Estimates for ideal, clean interfaces

With ML-r²SCAN+rVV10, we obtain for the monoclinic Pt3Si(11-1)/hexagonal tantalum disulfide (0001) interface a work of separation of 1.74 J/m².
Calculations on the orthorhombic calcium orthostannate (101)/cubic RuGe(110) interface with ML-r²SCAN+rVV10 yield a work of separation of 1.03 J/m².
With ML-r²SCAN+rVV10, we obtain for the monoclinic molybdenum ditelluride (001)/cubic lithium telluride (110) interface (remark: this method failed a lab check: work of separation) a work of separation of 0.29 J/m².
Calculations on the tetragonal Hf2Ge(211)/tetragonal copper indium sulfide (101) interface with ML-r²SCAN+rVV10 (remark: this method failed a lab check: work of separation) yield a work of separation of 2.08 J/m².
Calculations on the orthorhombic AuSn4(010)/tetragonal iron palladium (101) interface with ML-r²SCAN+rVV10 yield a work of separation of 2.19 J/m².
With ML-r²SCAN+rVV10, we obtain for Pnma SrGd2O4(001) on Fm-3m MgO(100) a work of separation of 0.64 J/m².
Calculations on Pm-3m TiRu(110) on F-43m BN(110) with ML-r²SCAN+rVV10 (remark: this method failed a lab check: work of separation) yield a work of separation of 3.26 J/m².
With ML-r²SCAN+rVV10, we obtain for the cobalt aluminide (110)/Ti-terminated pentatitanium trisilicide (10−11) interface (remark: this method has passed no lab check, and failed one on pairs that react) a work of separation of 3.53 J/m².
With ML-r²SCAN+rVV10, we obtain for the body-centered cubic tungsten(110)/trigonal hafnium diselenide (0001) interface (remark: this method failed a lab check: work of separation) a work of separation of 1.12 J/m².
Calculations on the tetragonal Ta2Ni(110)/body-centered cubic lithium(111) interface with ML-r²SCAN+rVV10 yield a work of separation of 2.82 J/m².
With ML-r²SCAN+rVV10, we obtain for the cubic zirconium carbide (100)/hexagonal zinc oxide (10-10) interface (remark: this method failed a lab check: work of separation) a work of separation of 1.73 J/m².
With ML-r²SCAN+rVV10, we obtain for the orthorhombic ZrPtGe(100)/cubic potassium bromide (110) interface (remark: this method failed a lab check: work of separation) a work of separation of 0.71 J/m².
Calculations on the orthorhombic GeAsSe(001)/rhombohedral barium hexafluoronickelate(IV) (10-10) interface with ML-r²SCAN+rVV10 yield a work of separation of 0.26 J/m².
Calculations on the orthorhombic zinc chloride (100)/orthorhombic copper cadmium germanium sulfide (010) interface with ML-r²SCAN+rVV10 yield a work of separation of 0.66 J/m².
With ML-r²SCAN+rVV10, we obtain for Cmce KO(110) on Pa-3 PtP2(110) a work of separation of 0.9 J/m².
Calculations on the face-centered cubic platinum(100)/cubic lead selenide (100) interface with ML-r²SCAN+rVV10 (remark: this method failed a lab check: work of separation) yield a work of separation of 2.12 J/m².
Calculations on Cmcm TaB(111) on R-3m PtCoO2(01-12) with ML-r²SCAN+rVV10 yield a work of separation of 3.28 J/m².
With ML-r²SCAN+rVV10, we obtain for the 413 MAX phase AlTi4N3(0001)/rhombohedral diyttrium carbide (0001) interface a work of separation of 2.92 J/m².
Calculations on the MgCu2-type ScNi2(111)/hexagonal titanium(0001) interface with ML-r²SCAN+rVV10 yield a work of separation of 4.93 J/m².
Calculations on P63/mcm Hf5Al3N(10-10) on P4mm PbTiO3(210) with ML-r²SCAN+rVV10 (remark: this method failed a lab check: work of separation) yield a work of separation of 2.27 J/m².
With ML-r²SCAN+rVV10, we obtain for Os(0001) on V2C(110) (ζ-Fe2N structure) (remark: this method has passed no lab check, and failed one on pairs that react) a work of separation of 5.27 J/m².
With ML-r²SCAN+rVV10, we obtain for the tetragonal molybdenum dioxide (101)/tetragonal iron palladium (101) interface a work of separation of 2.01 J/m².
With ML-r²SCAN+rVV10, we obtain for the orthorhombic FeAl3Si2(100)/tetragonal CoGa3(001) interface a work of separation of 2.73 J/m².
With ML-r²SCAN+rVV10, we obtain for the cubic SrHg(100)/α-NdB3O6(10-1) interface (remark: this method failed a lab check: work of separation) a work of separation of 1.06 J/m².
Calculations on the body-centered cubic lithium(100)/orthorhombic palladium monogermanide (111) interface with ML-r²SCAN+rVV10 yield a work of separation of 2.24 J/m².
Calculations on the sodium(110)/Ti-terminated titanium aluminum carbide 312 (0001) interface with ML-r²SCAN+rVV10 (remark: this method has passed no lab check, and failed one on pairs that react) yield a work of separation of 1.31 J/m².
Calculations on Fm-3m Pd(100) on R-3m RbErS2(10-11) with ML-r²SCAN+rVV10 (remark: this method failed a lab check: work of separation) yield a work of separation of 1.32 J/m².
With ML-r²SCAN+rVV10, we obtain for the rutile-type ruthenium dioxide (101)/L12 TmIn3(100) interface a work of separation of 3.03 J/m².
With ML-r²SCAN+rVV10, we obtain for the trigonal calcium metaantimonate (10-11)/trigonal zirconium disulfide (0001) interface a work of separation of 0.28 J/m².
With ML-r²SCAN+rVV10, we obtain for P-3m1 TiSe2(0001) on P-3m1 La2O3(0001) (remark: this method failed a lab check: work of separation) a work of separation of 0.41 J/m².
Calculations on the titanium nitride (001)/4H-structured silicon carbide (11−20) interface with ML-r²SCAN+rVV10 (remark: this method failed its lab check) yield a work of separation of 2.15 J/m².
With ML-r²SCAN+rVV10, we obtain for the cubic nickel monoaluminide (110)/cubic strontium chloride (110) interface (remark: this method failed a lab check: work of separation) a work of separation of 0.38 J/m².